Learned estimates of DFT results for real and hypothetical materials

LiAsTeO6 in P42nm, (110) surface / ML-r²SCAN / ionization energy 8.1 eV
Cs3AlF6 in P2_1/c, (001) face / ML-r²SCAN / ionization energy 6.2 eV
K2GeSe4 in Pnma, (101) face / ML-r²SCAN+rVV10 / ionization energy 4.6 eV
Sr6As3N in R-3, (31-42) face / ML-r²SCAN / ionization energy 2.8 eV
SrBiO2Cl in Cmcm, (110) face / ML-r²SCAN / ionization energy 5.4 eV
Au2SeCl2 in P-1, (010) face / ML-r²SCAN+rVV10 / ionization energy 6.3 eV
MgLaAlTiO6 in Pc, (010) face / ML-r²SCAN / ionization energy 6.5 eV
KBa2Ta2VO9 in P-3m1, (11-23) face / ML-r²SCAN / ionization energy 3.1 eV